Surrogate-model predictions for possibly hypothetical materials:

We ran ML-DFT-r2SCAN on amorphous 35.6Nb2O5-24.6Al2O3-30.5ZrO2-9.3Ta2O5 (mol%) (remark: a learned potential made the glass) and found that its zero-frequency dielectric constant is 17.5. We ran ML-DFT-HSE06 on Si11H16N2O2S [P42/nmc, tetragonal] and found that its estimated bandgap is 4.00 eV. When S on P's site in MgP2 [P43212] is calculated with ML-r2SCAN with HSE06 band edges (remark: further charges may be stable), the E(+/0) - E_VBM is 1.39 eV. When amorphous HfO2 with a crystalline Ti3HfN4 overlayer is calculated with ML-DFT-r2SCAN (remark: a learned potential made the glass), the unrelaxed W_sep is 2.01 J m-2.